Machine-learning estimates, not calculations

We ran estimated HSE06 on S on N's site next to a vacancy of N in wurtzite GaN [P63mc] and found that its E_b (S_N (q = +1) + V_N (q = -1) -> (S_N-V_N) (q = 0), positive = bound) is 1.03 eV. We ran ML-HSE06 on Sn on Mg's site next to interstitial Cr in MgO [Fm-3m] (remark: shallow levels aren't counted) and found that its charge-state transition level (4+/5+) under the CBM is 5.47 eV. When Be at the Hf position next to Zr at the Hf position in monoclinic HfO2 is calculated with estimated HSE06, the E_b (Be_Hf (q = 0) + Zr_Hf (q = 0) -> (Be_Hf-Zr_Hf) (q = 0), positive = bound) is 0.14 eV. We ran ML-HSE06 on B at the C position next to Nb at the Si position in 4H-SiC and found that its E_b (neutral defects, positive = bound) is 2.25 eV. We ran estimated HSE06 on C at the As position next to Cl in an interstitial position in GaAs and found that its E_b (C_As (q = -1) + Cl_i (q = +1) -> (C_As-Cl_i) (q = 0), positive = bound) is 0.9 eV. When Na on Zn's site next to Ta on Zn's site in wurtzite ZnO [P63mc] is calculated with ML-predicted HSE06 (remark: shallow levels aren't counted), the charge-state transition level (1+/2+) referenced to the VBM is 2.17 eV. We ran ML-predicted HSE06 on Al at the In position next to Mo at the In position in bixbyite In2O3 [Ia-3] (remark: shallow levels aren't counted) and found that its charge-state transition level (1+/2+) referenced to the VBM is 2.43 eV. We ran surrogate HSE06 on O at the N position next to Li in an interstitial position in c-BN and found that its E_b (O_N (q = 0) + Li_i (q = +1) -> (O_N-Li_i) (q = +1), positive = bound) is 0.66 eV. We ran estimated HSE06 on vacancy-mediated Y diffusion on the Ca sublattice in CaF2 [Fm-3m] (fluorite-type, q = -1) and found that its migration barrier is 2.77 eV. When Hf on B's site next to Si on As's site in cubic BAs [F-43m] is calculated with ML-HSE06, the E_b (Hf_B (q = +1) + Si_As (q = -1) -> (Hf_B-Si_As) (q = 0), positive = bound) is 0.59 eV. When C at the P position next to Sn at the Ga position in GaP is calculated with ML-estimated HSE06, the E_b (E_F at the VBM, positive = bound) is 0.59 eV. We ran ML-predicted HSE06 on Ga at the O position next to Mn in an interstitial position in argutite (GeO2) and found that its E_b (neutral defects, positive = bound) is 2.1 eV. When Nb at the Si position next to Mn in an interstitial position in β-Si3N4 [P6_3/m] is calculated with estimated HSE06 (remark: shallow levels aren't counted), the charge-state transition level (3-/2-) referenced to the VBM is 5.76 eV. When vacancy-mediated P diffusion on the Al sublattice in AlN (q = -1) is calculated with surrogate r²SCAN, the migration barrier is 3.41 eV. We ran estimated HSE06 on Li in an interstitial position next to Li in an interstitial position in Si and found that its E_b (Li_i (q = +1) + Li_i (q = +1) + 2 e⁻ -> (Li_i-Li_i) (q = 0), positive = bound) is -0.03 eV. We ran surrogate HSE06 on Sn at the Zr position next to Zn at the Zr position in monoclinic ZrO2 [P2_1/c] and found that its E_b (Sn_Zr (q = 0) + Zn_Zr (q = -2) -> (Sn_Zr-Zn_Zr) (q = -2), positive = bound) is 0.18 eV. When As at the Ti position next to Cu in an interstitial position in anatase TiO2 [I4_1/amd] is calculated with ML-estimated HSE06 (remark: shallow levels aren't counted), the charge-state transition level (0/2+) referenced to the VBM is 3.18 eV. When P on Al's site next to Zn on Al's site in θ-Al2O3 [C2/m] is calculated with estimated HSE06, the E_b (P_Al (q = +2) + Zn_Al (q = -1) -> (P_Al-Zn_Al) (q = +1), positive = bound) is 1.21 eV. We ran ML-predicted r²SCAN on interstitial S diffusion in Sc2O3 [Ia-3] (bixbyite, q = -2) and found that its migration barrier is 1.87 eV. We ran ML-HSE06 on Al on Si's site next to interstitial F in Si2N2O [Cmc21] (remark: shallow levels aren't counted) and found that its charge-state transition level (2-/1-) referenced to the VBM is 2.22 eV. When B at the Zn position next to Cr in an interstitial position in cubic ZnS is calculated with ML-predicted HSE06, the E_b (E_F at the CBM, positive = bound) is 1.15 eV. When Hf at the In position next to Ta at the In position in InGaZnO4 [P2/m] (an ordered alloy) is calculated with ML-estimated HSE06, the E_b (Hf_In (q = +1) + Ta_In (q = +2) -> (Hf_In-Ta_In) (q = +3), positive = bound) is -0.31 eV. When Se at the S position next to Fe in an interstitial position in 2H-MoS2 is calculated with estimated HSE06, the E_b (Se_S (q = 0) + Fe_i (q = +1) -> (Se_S-Fe_i) (q = +1), positive = bound) is -0.03 eV. We ran ML-predicted HSE06 on F at the O position next to Mn at the Ga position in β-Ga2O3 [C2/m] (remark: shallow levels aren't counted) and found that its charge-state transition level (0/1+) referenced to the VBM is 2.2 eV. We ran ML-predicted HSE06 on C at the O position next to C in an interstitial position in Cu2O [Pn-3m] and found that its E_b (neutral defects, positive = bound) is 3.12 eV. When interstitial S diffusion in ordered Si0.5Ge0.5 [F-43m] (ordered zinc-blende, q = +1) is calculated with surrogate r²SCAN, the migration barrier is 1.3 eV. When interstitial Ru diffusion in ordered In0.5Ga0.5As [P-4m2] (ordered zinc-blende, q = +2) is calculated with estimated r²SCAN, the migration barrier is 0.86 eV. We ran ML-estimated HSE06 on Na at the Zn position next to Cu in an interstitial position in ZnSe and found that its E_b (Na_Zn (q = -1) + Cu_i (q = +1) -> (Na_Zn-Cu_i) (q = 0), positive = bound) is 0.67 eV. We ran surrogate HSE06 on Be on Al's site next to interstitial N in zinc-blende AlAs [F-43m] and found that its E_b (neutral defects, positive = bound) is 1.38 eV. We ran estimated HSE06 on Mg on Sn's site next to Zn on Sn's site in rutile SnO2 [P42/mnm] (remark: shallow levels aren't counted) and found that its charge-state transition level (1-/0) referenced to the VBM is 1.08 eV. When Al on a lattice site next to vanadium on a lattice site in cubic diamond (C) is calculated with estimated HSE06, the E_b (Al_C (q = -1) + vanadium_C (q = +1) -> (Al_C-vanadium_C) (q = 0), positive = bound) is 1.15 eV. When a Te monovacancy next to Cu in an interstitial position in CdTe is calculated with ML-HSE06, the E_b (V_Te (q = +2) + Cu_i (q = +1) -> (V_Te-Cu_i) (q = +3), positive = bound) is -0.46 eV.